1. rhombohedral Sb(0001)/rhombohedral La₄Ti₃O₁₂(101̄4) interface: ML-r2SCAN+rVV10 (remark: this method failed a lab check) interface separation energy 0.39 J m-2
2. tetragonal PdHg(111)/hexagonal CdO(112̄0) interface, fit 2: ML-r2SCAN+rVV10 (remark: this method failed a lab check) interface separation energy 1.33 J m-2